Estimates for ideal, clean interfaces

We ran ML-predicted r²SCAN+rVV10 on SrNiF6(10-10) deposited on BaS3(001) and found that its work per unit area to separate the interface into two free surfaces is 1.14 J/m^2.
We ran ML-predicted r²SCAN+rVV10 on LaCuO3(11-20) deposited on Pd5B2(100) and found that its work per unit area to separate the interface into two free surfaces is 2.45 J/m^2.
We ran ML-predicted r²SCAN+rVV10 on ScB2(11-20) deposited on YIr2(100) and found that its work per unit area to separate the interface into two free surfaces is 4.51 J/m^2.
We ran ML-predicted r²SCAN+rVV10 on Zr5Al3C(10-10) deposited on Ta5B6(010) and found that its work per unit area to separate the interface into two free surfaces is 4.43 J/m^2.
When Au(111) deposited on TiAl(101) is calculated with ML-predicted r²SCAN+rVV10, the work per unit area to separate the interface into two free surfaces is 3.35 J/m^2.
We ran ML-predicted r²SCAN+rVV10 on InGaO3(10-12) deposited on NiF2(100) and found that its work per unit area to separate the interface into two free surfaces is 0.83 J/m^2.
We ran ML-predicted r²SCAN+rVV10 on Pm-3n Nb3Sn(100) on Pm-3n V3Si(100) and found that its work per unit area to separate the interface into two free surfaces is 4.09 J/m^2.
We ran ML-predicted r²SCAN+rVV10 on HoTl(110) deposited on Au2O3(010) (remark: this method failed a lab check: work of separation) and found that its work per unit area to separate the interface into two free surfaces is 4.88 J/m^2.